These calculated values have been blurred a little, so none is exact

| compound | symmetry | system | theory | result |
|---|---|---|---|---|
| rhombohedral lanthanum aluminium oxide | - | H interstitial defect adjacent to a La vacancy | approximate HSE | association energy for EF at midgap (positive = bound) 2.03 eV |
| wurtzite zinc monoxide | P63mc, hexagonal | interstitial S (S_i) diffusion, charge state 0 | approximate r²SCAN | 3D migration barrier 0.9 eV |